Estimates, from a fitted model

Columns: ML-estimated stiffness coefficient C11 [gigapascals]; ML-estimated formation enthalpy [eV/atom]; ML-estimated Debye temperature [kelvin]
Rb2AgBiCl6, 43.1 -1.48 160
Au5Bi2Br21 (P41212), 21.2 -0.34 100
PbMg$_{0.1}$Nb$_{0.9}$O$_3$, 165 -2.29 320
YbAsS4, 66 -0.92 230
Hf$_{0.75}$Mn$_{0.25}$, 180 -0.11 240
La2C2.846N0.1, 142 -0.38 340
Nb0.2Mo0.8, 412 -0.07 420
Ce2 Si1, 71 -0.59 210
HfP0.05N0.95Cl0.7, 228 -2.02 290
GaN0.96O0.04 (P63mc), 353 -0.77 620
LaZnO3, 228 -2.74 400
Al1 B1 Cu2, 235 -0.10 460
Lu2 Mg2 Se5, 87 -1.79 230
Ba1 Eu3 F11, 123 -4.10 300
PbMg$_{0.46}$Nb$_{0.54}$O$_3$, 172 -2.25 340
Eu2SnO4, 196 -2.84 370
Fe2Zn (Fm-3m), 188 -0.01 390
C1 Pd1, 217 0.23 350
Cl14 Mg1 Sb2 Sr1, 22.5 -1.39 170
V$_{0.2}$Nb$_{0.8}$C$_{0.994}$ (Fm$\bar{3}$m), 630 -0.66 790
Be1 K4 P9 Re3, 88 -0.44 240
Ge2 V1, 260 -0.17 490
ErTiPO6, 225 -3.26 510
CdMg$_{0.2}$Au$_{1.8}$ (P4$_1$2$_1$2), 144 -0.23 170
Mn3In, 116 -0.04 290
O6 Tm1 Yb3, 249 -3.83 390
KGaFe2S4, 63 -0.93 250
F7 Pd2 Rb3, 51 -2.30 220
Fe0.22Ni0.78, 245 -0.09 450
Cu$_{2.3594}$Pt$_{0.5898}$Tl$_{0.9088}$Be$_{0.142}$, 158 -0.04 220
LiNi$_{0.4}$Al$_{0.1}$Co$_{0.45}$Mn$_{0.05}$O$_2$, 259 -1.85 570
Sm2Sn1.9Ti0.1O7, 309 -2.91 500